Estimated by a model fitted to DFT

When the Te–W complex (TeO–WHf) in o-hafnium(IV) oxide (Pca2<sub>1</sub>) is calculated with ML-HSE06 hybrid DFT, the complex binding energy (isolated defects minus complex) for (Te<sub>O</sub>-W<sub>Hf</sub>)<sup>8+</sup> from Te<sub>O</sub><sup>6+</sup> + W<sub>Hf</sub><sup>2+</sup> is -1.34 eV. When the S–Sc complex (SO–ScGa) in β-gallium sesquioxide is calculated with ML-predicted HSE06 hybrid DFT, the complex binding energy (isolated defects minus complex) for Fermi energy at the conduction band edge is -0.31 eV. We ran estimated HSE06 hybrid DFT on the Cl–F complex (Cl<sub>O</sub>–F<sub>i</sub>) in corundum (aluminum(III) oxide) and found that its complex binding energy (isolated defects minus complex) for (Cl<sub>O</sub>-F<sub>i</sub>)<sup>0</sup> from Cl<sub>O</sub><sup>+</sup> + F<sub>i</sub><sup>-</sup> is 1.05 eV. We ran ML-predicted HSE06 hybrid DFT on the Fe–In complex (FeAl–InAl) in wurtzite aluminium nitride and found that its complex binding energy (isolated defects minus complex) for (Fe<sub>Al</sub>-In<sub>Al</sub>)<sup>0</sup> from Fe<sub>Al</sub><sup>0</sup> + In<sub>Al</sub><sup>0</sup> is 0.01 eV.